# Values estimated by a neural network (not simulated directly)

With ML-r²SCAN, we obtain for a ZrSi/GaN (0001) Schottky contact an interface energy of 0.70 J/m². With ML-r²SCAN, we obtain for Rh₃InAl₄ [Pmc2₁, No. 26] an estimated band gap of 0.00 eV. With ML-r²SCAN, we obtain for the (100) surface of CaIrSe3 [C2/c] a work function of 4.71 eV. With ML-HSE06 + SOC, we obtain for SiGe (78.125% Ge)/HgMgS (12.5% Hg) (substrate: Si₀.₂₅Ge₀.₇₅(001)) (remark: this method failed a lab check) a hole barrier from the first layer into the second of 2.32 eV.